Output of a DFT surrogate for real and hypothetical materials (not calculations):

With ML-r2SCAN+rVV10 with HSE06 band edges, we obtain for As on K's site in K5GeAs3 in Pnma (in the growth that favours it most) (remark: further charges may be stable) a formation energy for E$_{F}$ in the middle of the band gap of 1.33 eV.
With ML-r2SCAN with HSE06 band edges, we obtain for Sm on Ba's site in BaSmCuS3 in P-1 (in the growth that favours it most) (remark: further charges may be stable) a formation energy for E$_{F}$ in the middle of the band gap of 0.64 eV.
Calculations on the point defect $\mathrm{Fe_{Ga}}$ in ordered Al$_{0.5}$Ga$_{0.5}$P in P$\bar{4}$m2, tetragonal (in the growth that favours it most) with ML-r2SCAN+rVV10 with HSE06 band edges (remark: further charges may be stable) yield a formation energy for E$_{F}$ in the middle of the band gap of 1.32 eV.
Calculations on the point defect $\mathrm{B_{As}}$ in InAsS$_{4}$ in I$\bar{4}$, tetragonal (in the growth that favours it most) with ML-r2SCAN+rVV10 with HSE06 band edges (remark: further charges may be stable) yield a formation energy for E$_{F}$ in the middle of the band gap of 1.54 eV.
Calculations on the point defect $\mathrm{Li_{Sr}}$ in SrCuScSe$_{3}$ in P2$_{1}$/m, monoclinic (in the growth that favours it most) with ML-r2SCAN with HSE06 band edges (remark: further charges may be stable) yield a formation energy for E$_{F}$ in the middle of the band gap of 0.15 eV.
With ML-r2SCAN+rVV10 with HSE06 band edges, we obtain for the point defect $\mathrm{Vac_{Se}}$ in Au$_{3}$TaSe$_{4}$ in P$\bar{4}$3m, cubic (in the growth that favours it most) (remark: further charges may be stable) a formation energy for E$_{F}$ in the middle of the band gap of 1.85 eV.
Calculations on the point defect $\mathrm{H_{i}}$ in AgMg$_{2}$GaTe$_{4}$ in I$\bar{4}$2m, tetragonal with an ML model of the study of a defect (r2SCAN+rVV10, against HSE06's band edges) (remark: further charges may be stable) yield a defect formation enthalpy at mid-gap E$_{F}$ under the growth conditions most favourable to the defect of 1.86 eV.
Calculations on Zn on Ge's site in BeGeAsP in Cc with an ML model of the study of a defect (r2SCAN, against HSE06's band edges) (remark: further charges may be stable) yield a defect formation enthalpy at mid-gap E$_{F}$ under the growth conditions most favourable to the defect of 0.63 eV.
Calculations on the point defect $\mathrm{Vac_{Mg}}$ in ordered Mg$_{0.5}$Hg$_{0.5}$Te in Pmn2$_{1}$, orthorhombic (in the growth that favours it most) with ML-r2SCAN+rVV10 with HSE06 band edges (remark: further charges may be stable) yield a formation energy for E$_{F}$ in the middle of the band gap of 1.07 eV.
With ML-r2SCAN+rVV10 with HSE06 band edges, we obtain for the point defect $\mathrm{Sr_{In}}$ in SrIn$_{2}$Se$_{4}$ in Fddd, orthorhombic (in the growth that favours it most) (remark: further charges may be stable) a formation energy for E$_{F}$ in the middle of the band gap of 1.38 eV.
Calculations on the point defect $\mathrm{Vac_{Ba}}$ in Ba$_{2}$ScO$_{3}$Br in P4/nmm, tetragonal (in the growth that favours it most) with ML-r2SCAN with HSE06 band edges (remark: further charges may be stable) yield a formation energy for E$_{F}$ in the middle of the band gap of 0.45 eV.
Calculations on interstitial H in SrAl2O4 in Pbca (in the growth that favours it most) with ML-r2SCAN with HSE06 band edges (remark: further charges may be stable) yield a formation energy for E$_{F}$ in the middle of the band gap of 1.04 eV.
Calculations on the point defect $\mathrm{Co_{i}}$ in AgZn$_{2}$AlTe$_{4}$ in I$\bar{4}$2m, tetragonal (in the growth that favours it most) with ML-r2SCAN+rVV10 with HSE06 band edges (remark: further charges may be stable) yield a formation energy for E$_{F}$ in the middle of the band gap of 2.07 eV.
With ML-r2SCAN with HSE06 band edges, we obtain for the point defect $\mathrm{Si_{i}}$ in K$_{2}$Ca$_{2}$Si$_{2}$O$_{7}$ in P$\bar{3}$1m, trigonal (in the growth that favours it most) (remark: further charges may be stable) a formation energy for E$_{F}$ in the middle of the band gap of 4.80 eV.
Calculations on the point defect $\mathrm{Vac_{Se}}$ in Li$_{2}$HgSnSe$_{4}$ in Pmn2$_{1}$, orthorhombic (in the growth that favours it most) with ML-r2SCAN+rVV10 with HSE06 band edges (remark: further charges may be stable) yield a formation energy for E$_{F}$ in the middle of the band gap of 1.30 eV.
Calculations on the point defect $\mathrm{N_{S}}$ in copper zinc germanium sulfide in I$\bar{4}$, tetragonal (in the growth that favours it most) with ML-r2SCAN with HSE06 band edges (remark: further charges may be stable) yield a formation energy for E$_{F}$ in the middle of the band gap of 2.13 eV.
With ML-r2SCAN with HSE06 band edges, we obtain for interstitial S in CuAlS2 in I-42d (in the growth that favours it most) (remark: further charges may be stable) a formation energy for E$_{F}$ in the middle of the band gap of 2.41 eV.
Calculations on interstitial Ge in ZrGeO4 in I41/a (in the growth that favours it most) with ML-r2SCAN with HSE06 band edges (remark: further charges may be stable) yield a formation energy for E$_{F}$ in the middle of the band gap of 4.60 eV.
Calculations on the point defect $\mathrm{F_{O}}$ in indium antimonate in P2$_{1}$/c, monoclinic (in the growth that favours it most) with ML-r2SCAN with HSE06 band edges (remark: further charges may be stable) yield a formation energy for E$_{F}$ in the middle of the band gap of -0.96 eV.
With ML-r2SCAN with HSE06 band edges, we obtain for the point defect $\mathrm{Al_{Hf}}$ in MgHfN$_{2}$ in I4$_{1}$/amd, tetragonal (in the growth that favours it most) (remark: further charges may be stable) a formation energy for E$_{F}$ in the middle of the band gap of 1.89 eV.
With ML-r2SCAN+rVV10 with HSE06 band edges, we obtain for the point defect $\mathrm{Sb_{Te}}$ in strontium telluride in Fm$\bar{3}$m, cubic (in the growth that favours it most) (remark: further charges may be stable) a formation energy for E$_{F}$ in the middle of the band gap of 0.59 eV.
Calculations on the point defect $\mathrm{F_{i}}$ in InGeSe$_{3}$ in P$\bar{3}$1m, trigonal with an ML model of the study of a defect (r2SCAN+rVV10, against HSE06's band edges) (remark: further charges may be stable) yield a defect formation enthalpy at mid-gap E$_{F}$ under the growth conditions most favourable to the defect of 1.02 eV.
Calculations on F_Se in BiAl₂Se₄ in P4/nnc (in the growth regime where the defect forms most readily) with ML-r2SCAN+rVV10 with HSE06 band edges (remark: further charges may be stable) yield a formation energy for E$_{F}$ in the middle of the band gap of 1.37 eV.
With ML-r2SCAN with HSE06 band edges, we obtain for Sc on Zr's site in CaZrS3 in Pnma (in the growth that favours it most) (remark: further charges may be stable) a formation energy for E$_{F}$ in the middle of the band gap of 0.36 eV.
Calculations on Ni on Zn's site in ZnIn2TeSe3 in P1 (in the growth that favours it most) with ML-r2SCAN+rVV10 with HSE06 band edges (remark: further charges may be stable) yield a formation energy for E$_{F}$ in the middle of the band gap of 0.56 eV.
With an ML model of the study of a defect (r2SCAN, against HSE06's band edges), we obtain for the point defect $\mathrm{Ni_{Si}}$ in Mg$_{2}$Si$_{2}$As$_{3}$P in C2, monoclinic (remark: further charges may be stable) a defect formation enthalpy at mid-gap E$_{F}$ under the growth conditions most favourable to the defect of 2.26 eV.
With ML-r2SCAN with HSE06 band edges, we obtain for As vacancy in Mg2Ge2AsP3 in C2 (in the growth that favours it most) (remark: further charges may be stable) a formation energy for E$_{F}$ in the middle of the band gap of 2.24 eV.
Calculations on the point defect $\mathrm{H_{i}}$ in Ta$_{6}$Al$_{2}$Fe$_{7}$Sb$_{4}$Os in P1, triclinic with an ML model of the study of a defect (r2SCAN, against HSE06's band edges) (remark: further charges may be stable) yield a defect formation enthalpy at mid-gap E$_{F}$ under the growth conditions most favourable to the defect of 1.07 eV.
With ML-r2SCAN+rVV10 with HSE06 band edges, we obtain for Fe on Mg's site in Y2MgSe4 in Fd-3m (in the growth that favours it most) (remark: further charges may be stable) a formation energy for E$_{F}$ in the middle of the band gap of 0.45 eV.
Calculations on the point defect $\mathrm{Si_{As}}$ in cadmium arsenate in P2$_{1}$/c, monoclinic (in the growth that favours it most) with ML-r2SCAN with HSE06 band edges (remark: further charges may be stable) yield a formation energy for E$_{F}$ in the middle of the band gap of 1.45 eV.
Calculations on the point defect $\mathrm{S_{P}}$ in Cu$_{2}$P$_{7}$ in C2/m, monoclinic with an ML model of the study of a defect (r2SCAN, against HSE06's band edges) (remark: further charges may be stable) yield a defect formation enthalpy at mid-gap E$_{F}$ under the growth conditions most favourable to the defect of 1.11 eV.